compound & space group & system & theory & remark & result \\
\hline
Ru in Mo at 550 K & - & - & ML-r²SCAN & - & free energy change per solute atom on segregation from the bulk to grain boundaries -0.96 eV \\
BaCdPd4Se6 & R3c & (01-12) surface & ML-r2SCAN+rVV10 & - & surface energy 0.73 J m-2 \\
NaErO2 & C2/c & Mn on Er's site & ML-HSE06 & further charges may be stable; 4f levels left out & charge-state transition level (+1/0) referenced to the VBM 1.61 eV \\
Ta$_{3}$Cr$_{8}$Sn & P3m1 & (0001) surface plane & ML-BEEF-vdW, on RPBE's structures & - & BEEF-vdW hydrogen adsorption energy E$_{ads}$ -0.87 eV \\
BiNiTiO5 & R-3 & - & ML-r2SCAN+U & - & m$_{h}$ 5.1 mₑ \\
hexagonal Nd(0001)/cubic GaAs(110) stack & - & - & ML-r2SCAN+rVV10 with HSE06 band edges & this method failed a lab check; 4f levels left out & Schottky barrier Φ$_{n}$ 0.64 eV \\
Rb$_{2}$Ba$_{5}$As$_{4}$ & Cmcm & - & ML-r²SCAN & - & CBM effective mass 0.31 mₑ \\
MgMo$_{2}$O$_{7}$ & Pa$\bar{3}$ & (110) surface plane & ML-RPBE & - & CO adsorption energy (RPBE) -0.30 eV \\
a-Ta-N (49 at.% N, balance Ta, density 2.895 g/cm³) & - & - & ML-r2SCAN+rVV10 & a learned potential made the glass & energy of formation ΔE$_{f}$ -0.75 eV per atom \\
Al0.625Ga0.375As0.8125P0.1875/Al0.5625Ga0.4375As on ZnSe0.9375Te0.0625(001) & - & - & ML-HSE06 with spin–orbit coupling & this method failed a lab check & barrier height for holes going from Al$_{0.625}$Ga$_{0.375}$As$_{0.8125}$P$_{0.1875}$ to Al$_{0.5625}$Ga$_{0.4375}$As -0.09 eV \\
Y$_{2}$Ga$_{2}$Ge & C2/m & - & ML-r²SCAN & - & bulk modulus 79 GPa \\
BaDy$_{2}$NiO$_{5}$ & Immm & - & ML-r2SCAN+U and HSE06 & - & ε$_{s}$ 22.2 \\